Estimates for ideal, clean interfaces

We ran estimated r²SCAN+rVV10 on InOF(100)/LuTaO4(010) and found that its work of separation is 1.09 J/m².
When Fe(110)/Ti6Ge5(010) is calculated with estimated r²SCAN+rVV10, the work of separation is 3.88 J/m².
We ran estimated r²SCAN+rVV10 on HoRh(111)/WS2(0001) (remark: this method failed a lab check: work of separation) and found that its work of separation is 1.3 J/m².
When Pm-3m NiAl(110) on Cmce CoGe2(110) is calculated with estimated r²SCAN+rVV10, the work of separation is 2.75 J/m².
We ran estimated r²SCAN+rVV10 on the Mo2N(001) (anti-anatase type)/V(110) interface (remark: this method has passed no lab check, and failed one on pairs that react) and found that its work of separation is 4.98 J/m².
We ran estimated r²SCAN+rVV10 on CsICl2(10-11)/RuSb2(110) and found that its work of separation is 1.13 J/m².
We ran estimated r²SCAN+rVV10 on Pd(001) on LaGaO3(010) (orthorhombic perovskite structure) (remark: this method failed a lab check: a work of adhesion's change between two substrates) and found that its work of separation is 2.04 J/m².
We ran estimated r²SCAN+rVV10 on Sr2TiO4(001)/ZnAl2Se4(100) and found that its work of separation is 0.3 J/m².
When CrO2(100)/Zr2Se(100) is calculated with estimated r²SCAN+rVV10, the work of separation is 2.51 J/m².
When Sc(0001) on ZrSi(210) (FeB structure) is calculated with estimated r²SCAN+rVV10 (remark: this method has passed no lab check, and failed one on pairs that react), the work of separation is 3.21 J/m².
We ran estimated r²SCAN+rVV10 on BeO(10-10)/PdF4(010) and found that its work of separation is 0.87 J/m².
We ran estimated r²SCAN+rVV10 on TaSi2(10-10)/Nb3B2(100) and found that its work of separation is 4.9 J/m².
We ran estimated r²SCAN+rVV10 on Fm-3m PrH2(111) on P63/mmc La(0001) and found that its work of separation is 1.61 J/m².
When Mo3Te4(10-11)/PdHg(101) is calculated with estimated r²SCAN+rVV10, the work of separation is 1.11 J/m².
When Nb3Ge(110)/AlInAs2(100) [zincblende (110)] is calculated with estimated r²SCAN+rVV10 (remark: this method failed a lab check: work of separation), the work of separation is 3.08 J/m².
We ran estimated r²SCAN+rVV10 on Si(110)/Ge(100) and found that its work of separation is 1.97 J/m².
We ran estimated r²SCAN+rVV10 on P63/mmc YCuO2(11-22) on Fd-3m MgRh2O4(100) and found that its work of separation is 2.19 J/m².
We ran estimated r²SCAN+rVV10 on W2C(111)/NaI(110) (remark: this method failed a lab check: work of separation) and found that its work of separation is 0.9 J/m².
When ZnTe(100)/CaHCl(001) is calculated with estimated r²SCAN+rVV10, the work of separation is 0.17 J/m².
When TaB(001)/BaMg2Sb2(0001) is calculated with estimated r²SCAN+rVV10 (remark: this method failed a lab check: work of separation), the work of separation is 2.17 J/m².
When Zn(0001)/AuSn(10-10) is calculated with estimated r²SCAN+rVV10, the work of separation is 1.12 J/m².
We ran estimated r²SCAN+rVV10 on Sr3As4(010)/MoO3(100) and found that its work of separation is 1.06 J/m².
When NiSi(011)/YSi(001) is calculated with estimated r²SCAN+rVV10, the work of separation is 2.65 J/m².
We ran estimated r²SCAN+rVV10 on CoGe2(110)/Ti2O(10-10) and found that its work of separation is 4.51 J/m².
We ran estimated r²SCAN+rVV10 on I4/mmm TiAl3(112) on Pm-3m ThTe(110) and found that its work of separation is 1.98 J/m².
When Pnma PtSi(011) on Cmcm HfSi2(010) is calculated with estimated r²SCAN+rVV10, the work of separation is 3.14 J/m².
We ran estimated r²SCAN+rVV10 on PdCu3(100)/PdHg(110) and found that its work of separation is 2.74 J/m².
We ran estimated r²SCAN+rVV10 on Cu3Al(021)/PbClF(001) (remark: this method failed a lab check: work of separation) and found that its work of separation is 0.46 J/m².
We ran estimated r²SCAN+rVV10 on Rh(111)/V2GaC(0001) and found that its work of separation is 6.29 J/m².
When SrCuAs(11-20)/Sb2TeSe2(0001) is calculated with estimated r²SCAN+rVV10, the work of separation is 0.6 J/m².
When TmIn3(100)/Ga4GeO8(201) is calculated with estimated r²SCAN+rVV10 (remark: this method failed a lab check: work of separation), the work of separation is 1.91 J/m².
We ran estimated r²SCAN+rVV10 on As2S3(010)/RbLaS2(0001) and found that its work of separation is 0.26 J/m².